Neither calculated nor measured, every value below is a machine-learned model's estimate of what the named method would find. Some random noise has been added.

Applied to the Pt(111)/YF3(010) (β-YF3 structure) junction incorporating O at a dose of 9.9e14 cm^-2 (remark: this method failed a lab check: a work of adhesion's change between two substrates), surrogate r2SCAN+rVV10 gives the relaxed work of adhesion as 0.33 J/m2.
With the surrogate r2SCAN+rVV10 functional, the work of adhesion (energy per area to part the interface into relaxed surfaces, leaving the impurity where the energy is lower) for the Ag(111)/wolframite-type InTaO4(010) interface after the addition of 8.0 atoms of P per square nanometre (remark: this method failed a lab check: a work of adhesion's change between two substrates) works out to about 0.8 J/m2.
Surrogate r2SCAN predicts the relaxed adhesion energy (work per area to split the interface, minimized over which surface keeps the impurity) for Pd(001) deposited over 13.6 atoms of Cl per square nanometre on tungsten carbide-type MoC(10-10) (remark: not checked against measurements) to be 1.56 J/m2.
[surrogate r2SCAN] The work of separation for the Ir(001)-on-pseudobrookite-type Ta3N5(011) interface carrying C impurities at 6.2e14 cm⁻² (remark: not checked against measurements) is 1.6 J/m2.
For a film of Nb(110) on anti-rutile-type Ti2N(111) with C at a coverage of 1.06 ML at the interface (remark: this method has passed no lab check, and failed one on pairs that react), the relaxed film-substrate work of separation at the surrogate r2SCAN+rVV10 level of theory is about 2.7 J/m².
The relaxed separation work (lower of the values for leaving the impurity on the film or on the substrate) for the Li(110)-on-wurtzite-type ZnO(10-10) interface carrying S at an areal density of 6.0 nm^-2 (remark: this method failed a lab check: a work of adhesion's change between two substrates), according to surrogate r2SCAN+rVV10, is 1.7 J/m2.
When the 1NN complex of one Ti atom in place of a host Ge atom with the H interstitial in germanium is treated with surrogate HSE06, the neutral-state binding energy is about 1.07 eV.
For a system consisting of a dopant-vacancy complex of composition BSn3V in germanium (remark: all defects neutral), the surrogate HSE06 total binding energy is 2.0 eV.
Evaluating the relaxed work of separation (cost per unit area of detaching the film, with the impurity on the more favourable face) for In(101) on β-YF3-type YF3(111) with 1/4 ML of F trapped beneath the film (remark: this method failed a lab check: a work of adhesion's change between two substrates) with surrogate r2SCAN+rVV10 gives 0.7 J/m².
